ML-r²SCAN with HSE06 band edges predicts that a Br self-interstitial (Br(i)) in HoBr2F (Cmcm, orthorhombic) (in the growth that favours it most) (remark: further charges may be stable) has a formation energy with the Fermi level at midgap of 2.73 eV.
ML-r²SCAN with HSE06 band edges predicts that Rb-site Ba (Ba(Rb)) in RbKTeF6 (P3, trigonal) (in the growth that favours it most) (remark: further charges may be stable) has a formation energy with the Fermi level at midgap of 0.44 eV.
ML-r²SCAN with HSE06 band edges gives a S-on-Mn antisite defect (S(Mn)) in Ga4MnS7 (Pc, monoclinic) (in the growth that favours it most) (remark: further charges may be stable) a formation energy with the Fermi level at midgap of 1.54 eV.
ML-r²SCAN with HSE06 band edges predicts that Sn-site Sb (Sb(Sn)) in stannite Cu2BeSnS4 (in the growth that favours it most) (remark: further charges may be stable) has a formation energy with the Fermi level at midgap of 0.98 eV.
ML-r²SCAN+rVV10 with HSE06 band edges gives N on Te's site in InTe (R3m) (in the growth that favours it most) (remark: further charges may be stable) a formation energy with the Fermi level at midgap of 2.17 eV.
an ML model of the study of a defect (r²SCAN, against HSE06's band edges) predicts that Mg on Cu's site in AgCu2PS4 (Pmn21) (remark: further charges may be stable) has a defect formation energy at mid-gap under the most favorable growth conditions of 1.27 eV.
ML-r²SCAN+rVV10 with HSE06 band edges predicts that a Ni interstitial defect (Ni(i)) in Bi2S6O21 (P-1, triclinic) (in the growth that favours it most) (remark: further charges may be stable) has a formation energy with the Fermi level at midgap of 1.66 eV.
ML-r²SCAN with HSE06 band edges gives a Ca-on-Ti antisite defect (Ca(Ti)) in Ca4TiAs4 (P-1, triclinic) (in the growth that favours it most) (remark: further charges may be stable) a formation energy with the Fermi level at midgap of 1.75 eV.
ML-r²SCAN+rVV10 with HSE06 band edges predicts that a Bi-on-La antisite defect (Bi(La)) in LaBi3Te6 (P21/m, monoclinic) (in the growth that favours it most) (remark: further charges may be stable) has a formation energy with the Fermi level at midgap of 0.12 eV.
ML-r²SCAN+rVV10 with HSE06 band edges gives a Ba self-interstitial (Ba(i)) in BaZn2As2 (P-3m1, trigonal) (in the growth that favours it most) (remark: further charges may be stable) a formation energy with the Fermi level at midgap of 4.38 eV.
ML-r²SCAN+rVV10 with HSE06 band edges gives As-site O (O(As)) in Al8Ga4As3P9 (Pc, monoclinic) (in the growth that favours it most) (remark: further charges may be stable) a formation energy with the Fermi level at midgap of 2.53 eV.
an ML model of the study of a defect (r²SCAN, against HSE06's band edges, with one trapped carrier's self-interaction removed) predicts that Ge-site Cd (Cd(Ge)) in GeTcO3 (R-3, rhombohedral) (remark: further charges may be stable) has a defect formation energy at mid-gap under the most favorable growth conditions of 0.67 eV.
ML-r²SCAN with HSE06 band edges predicts that W-site Nb (Nb(W)) in AgInW2O8 (P2/c, monoclinic) (in the growth that favours it most) (remark: further charges may be stable) has a formation energy with the Fermi level at midgap of 0.71 eV.
an ML model of the study of a defect (r²SCAN, against HSE06's band edges, with one trapped carrier's self-interaction removed) predicts that Sc-site Sr (Sr(Sc)) in ScF3 (Pnma, orthorhombic) (remark: further charges may be stable) has a defect formation energy at mid-gap under the most favorable growth conditions of -0.44 eV.
ML-r²SCAN with HSE06 band edges predicts that Tb-site Ca (Ca(Tb)) in tetragonal TbPO4 (in the growth that favours it most) (remark: further charges may be stable) has a formation energy with the Fermi level at midgap of -1.15 eV.
an ML model of the study of a defect (r²SCAN, against HSE06's band edges) predicts that a Cu interstitial defect (Cu(i)) in Sc2In4O9 (P-3c1, trigonal) (remark: further charges may be stable) has a defect formation energy at mid-gap under the most favorable growth conditions of 1.49 eV.
ML-r²SCAN with HSE06 band edges gives a Si self-interstitial (Si(i)) in ordered Cd0.5Zn0.5SiSb2 (I-4, tetragonal) (in the growth that favours it most) (remark: further charges may be stable) a formation energy with the Fermi level at midgap of 2.73 eV.
ML-r²SCAN with HSE06 band edges predicts that interstitial Al in Cd5Al6O14 (P21/c) (in the growth that favours it most) (remark: further charges may be stable) has a formation energy with the Fermi level at midgap of 1.03 eV.
an ML model of the study of a defect (r²SCAN, against HSE06's band edges) gives an In interstitial defect (In(i)) in Sc2Si2O7 (Fd-3m, cubic) (remark: further charges may be stable) a defect formation energy at mid-gap under the most favorable growth conditions of 7.00 eV.
ML-r²SCAN with HSE06 band edges gives Nd on Sr's site in Sr5V3O12F (P63/m) (in the growth that favours it most) (remark: further charges may be stable) a formation energy with the Fermi level at midgap of -1.13 eV.
ML-r²SCAN+rVV10 with HSE06 band edges gives a La self-interstitial (La(i)) in La3BiSe6 (Cmc21, orthorhombic) (in the growth that favours it most) (remark: further charges may be stable) a formation energy with the Fermi level at midgap of 2.22 eV.
ML-r²SCAN with HSE06 band edges predicts that Sb vacancy in LiAlSb4O8 (P-4b2) (in the growth that favours it most) (remark: further charges may be stable) has a formation energy with the Fermi level at midgap of 3.30 eV.
ML-r²SCAN with HSE06 band edges gives K on Ba's site in Ba4PtTi2O10 (Cmce) (in the growth that favours it most) (remark: further charges may be stable) a formation energy with the Fermi level at midgap of -0.40 eV.
ML-r²SCAN with HSE06 band edges predicts that the Cr vacancy (V(Cr)) in Li2SrCr2Se5 (C2/m, monoclinic) (in the growth that favours it most) (remark: further charges may be stable) has a formation energy with the Fermi level at midgap of 1.56 eV.